Sr₇Zr(BO₃)₆ (Pmna), boron-site vacancy / ML-r²SCAN with HSE06 band edges (remark: further charges may be stable) / transition level above valence band (0/-1) 2.28 eV
KNi₂Se₃ (R3̄m), substitutional iron on the nickel site / ML-r²SCAN with HSE06 band edges (remark: further charges may be stable) / transition level above valence band (0/-1) 1.24 eV
PtN₂S₂ (C2/m), substitutional selenium on the nitrogen site / ML-r²SCAN+rVV10 with HSE06 band edges (remark: further charges may be stable) / transition level above valence band (0/-1) 1.93 eV
Zn₂As₂O₇ (C2/c), substitutional silicon on the arsenic site / ML-r²SCAN with HSE06 band edges (remark: further charges may be stable) / transition level above valence band (0/-1) 1.27 eV